| Crystal | Method | Remark | Mean bond length [Å] |
|---|---|---|---|
| a-Zr0.45Hf0.42Al0.13O0.321N1.076 | ML-r²SCAN+rVV10 | a learned potential made the glass | 2.142 |
| amorphous 52.9Al2O3-39.4B2O3-7.7ZnO (mol%) | ML-r²SCAN+rVV10 | a learned potential made the glass | 1.682 |
| amorphous 58.9Al2O3-28Nb2O5-13.1SiO2 (mol%) | ML-r²SCAN+rVV10 | a learned potential made the glass | 1.856 |
| amorphous Co45Al30P25 oxide | ML-r²SCAN+rVV10 | a learned potential made the glass | 1.820 |
| amorphous H48Si33La19 at 1.970 g/cm³ | ML-r²SCAN+rVV10 | a learned potential made the glass | 2.395 |
| amorphous 53.9Y2O3-20Nb2O5-26.1HfO2 (mol%) | ML-r²SCAN+rVV10 | a learned potential made the glass | 2.210 |
| a-La0.77Zr0.23O0.859N0.504 | ML-r²SCAN+rVV10 | a learned potential made the glass | 2.407 |
| a-Ga55O45 (1.738 g/cm3) | ML-r²SCAN+rVV10 | a learned potential made the glass | 2.030 |
| amorphous Se72S28 at 2.454 g/cm³ | ML-r²SCAN+rVV10 | a learned potential made the glass | 2.265 |
| amorphous 59.5TiO2-21.5HfO2-16.4SrO-2.6Ta2O5 (mol%) | ML-r²SCAN+rVV10 | a learned potential made the glass | 2.116 |
| amorphous 71ZnO-19.7GeO2-9.3Al2O3 (mol%) | ML-r²SCAN+rVV10 | a learned potential made the glass | 1.916 |
| amorphous N at 2.554 g/cm³ | ML-r²SCAN+rVV10 | a learned potential made the glass | 1.608 |
| a-Si18Ag29Te53 | ML-r²SCAN+rVV10 | a learned potential made the glass | 2.756 |
| amorphous In62W28Zr10 oxide | ML-r²SCAN+rVV10 | a learned potential made the glass | 2.074 |
| amorphous 60.1ZnO-15.6In2O3-24.3GeO2 (mol%) | ML-r²SCAN+rVV10 | a learned potential made the glass | 2.003 |
| amorphous Bi78W22 oxynitride with 49% N | ML-r²SCAN+rVV10 | a learned potential made the glass | 2.295 |
| a-W58H42 (2.341 g/cm3) | ML-r²SCAN+rVV10 | a learned potential made the glass | 2.174 |
| a-Si0.79La0.21O0.468N0.951 | ML-r²SCAN+rVV10 | a learned potential made the glass | 1.995 |
| a-Si80B10Sc10 | ML-r2SCAN | a learned potential made the glass | 2.495 |
| Mo67Zr26Hf7 metallic glass | ML-r2SCAN | a learned potential made the glass | 2.997 |
| a-Sb42Si11Se47 | ML-r²SCAN+rVV10 | a learned potential made the glass | 2.601 |
| amorphous Si44La32Ti17Co7 oxide | ML-r²SCAN+rVV10 | a learned potential made the glass | 2.101 |
| Co69B24Al7 metallic glass | ML-r2SCAN | a learned potential made the glass | 2.393 |
| amorphous Ta79Nb12Hf9 oxide | ML-r²SCAN+rVV10 | a learned potential made the glass | 1.972 |